Learned estimates of DFT results for real and hypothetical materials (not simulated directly).

At the ML-DFT (r2SCAN) level, NbPdTa2 in F-43m shows an imaginary part of the dielectric constant due to interband transitions at 1 eV of 48.3.
According to ML-DFT (r2SCAN), VCoRh in P63/mmc has an imaginary part of the dielectric constant due to interband transitions at 1.25 eV of 47.8.
At the ML-DFT (r2SCAN) level, Zr6MnZn2 in P-62m shows a min(E_non-FM) − EFM of -8 meV per magnetic atom.
According to ML-DFT (LDA), YbAl3 in P63/mmc has a DOS(EF) of 0.78 per eV per atom.
According to ML-r²SCAN shifted to the HSE06 gap, CsLu2F7 in Cmmm has a long-wavelength refractive index of 1.483.
At the ML-DFT (r2SCAN) level, HfTi4N6 in Cmcm shows a bulk/shear modulus ratio of 1.60.
At the ML-DFT (r2SCAN) level, a neutral O vacancy in MgY2O4 in Fd-3m shows a vacancy-induced Δμ_tot of 0.002 Bohr magnetons.
At the ML-DFT (r2SCAN) level, Lu3ScTi4O14 in C2/c shows an elastic constant C33 of 317 GPa.
According to ML-DFT (r2SCAN), La2SrPt3Sn4 in P-4m2 has a product of electrical resistivity ρ and carrier mean free path λ of 20.6 ×10⁻¹⁶ Ω m².
According to ML-DFT (r2SCAN), Y3NGa3Sn2 in P-62m has a solar absorptance αs (opaque) of 43.1 %.
At the ML-r²SCAN+rVV10 level, a hexagonal Tc(0001)/orthorhombic RuAs2(001) stack, fit 2 shows an interfacial dipole of 0.08 eV.
According to ML-DFT (r2SCAN), Ta2IrB2 in Immm has a Poisson's ratio ν of 0.267.